{"compound": "a-Ga₁₂Sb₈Se₆₅S₁₅", "method": "an ML model of a learned potential", "ρ [g/cm^3]": 4.24}
{"compound": "amorphous Si-Ta-Sc-O (cation ratio Si:Ta:Sc = 50:31:19)", "method": "an ML model of a learned potential", "ρ [g/cm^3]": 4.10}